A machine-learned model estimated all of the following values to approximate the stated functional; they are not calculations or measurements. Some random noise has been added.

Q: What is the ML-predicted r2SCAN interface segregation energy for substitutional Ga on the Si site at the junction of PtGe$_2$ and Si(100) (remark: an idealized interface)? A: about -0.9 eV.
Note on a Ta_i-Ge_Sc pair in C-type Sc2O3: complex binding energy (neutral pair from neutral constituents, positive if bound) with ML-predicted HSE06 is 1.9 eV.
The segregation energy (minimum dopant energy over interface sites minus its energy within the semiconductor) obtained with ML-predicted r2SCAN for one Se atom in place of a host Si atom at the boundary between Si(100) and a film of TiNi$_2$Ga (relaxed from COD 1522461) (remark: an idealized interface) is about -2.8 eV.
With the ML-predicted HSE06 functional, the complex binding energy for neutral pair from neutral constituents (positive = bound) for the Zn_Zr–Cu_Zr center in monoclinic ZrO2 works out to about -0.02 eV.
At the ML-predicted HSE06 level, the E_bind (neutral defects, > 0 is attractive) for interstitial S next to interstitial Zn in 4H-SiC (P63mc) is about 3.1 eV.
The ML-predicted HSE06 data give the association energy for neutral defects (energy cost of separating the pair) for Zr on Al's site next to interstitial Pt in wurtzite AlN (P63mc) as 1.04 eV.
The ML-predicted HSE06 data give the full dissociation energy (cost of separating the cluster into a vacancy and individual dopants, all neutral) for the vacancy-centred S2As2V cluster in silicon as about 9.2 eV.
Within the ML-predicted HSE06 approximation, the total binding energy (fully separated minus clustered, neutral charge states throughout) for a vacant site bordered by three Se and one Zn in substitutional positions in diamond-cubic Ge (Fd-3m) takes the value 7.6 eV.
If you need the best-site segregation energy for an extra F atom between lattice sites at the plane of contact between TaNi$_2$ and Si(111) (remark: an idealized interface), ML-predicted r2SCAN gives -1.1 eV.
We consider a cluster of two As substituted next to a vacancy in diamond cubic Si (Fd-3m) after capturing Al at an interstitial site, for which the ML-predicted HSE06 interstitial detachment energy (cost of moving the added interstitial far from the cluster, all species neutral) is 5.4 eV.
Note that the ML-predicted r2SCAN separation energy per unit area (after relaxation, impurity kept on the side that minimizes the energy) for TiAl(101)/IrO$_2$(100) with 5.7 O atoms per square nanometre between film and substrate (remark: not checked against measurements) is about 3.90 J/m^2.
This section concerns Sn on a host lattice site at the interface of NbGe$_2$ on Si(100) (remark: an idealized interface), whose interfacial dopant segregation energy in ML-predicted r2SCAN is -0.5 eV.
Our ML-predicted r2SCAN estimate of the segregation energy (final minus initial energy as the dopant leaves the semiconductor interior for the best interface site) for an interface between Y$_5$Si$_3$ (Mn5Si3 type) and Ge(100) containing a substitutional As atom (remark: an idealized interface) is -1.7 eV.
When a defect pair of a P-on-O substitution and the Cu interstitial (P_O–Cu_i) in zircon (ZrSiO4) is treated with ML-predicted HSE06, the binding energy E_b (positive means attraction) for neutral defects is 4.2 eV.
In the case of Nb at an interstitial site at the interface of IrGa on SiGe(110) (remark: an idealized interface), the interface segregation energy (lowest-energy interface site minus semiconductor bulk site) from ML-predicted r2SCAN is -2.57 eV.
Method: ML-predicted HSE06; property: pairing energy for neutral defects (positive means attraction); structure: Sb on O's site next to Ti on Ge's site in alpha-quartz GeO2 (P3121); value: -1.12 eV.
Next is the complex formed when N at an interstitial site joins a vacancy with two In on neighbouring lattice sites in diamond cubic Si, where ML-predicted HSE06 puts the incremental binding energy (separate cluster and interstitial minus the combined complex, all neutral) at 3.8 eV.
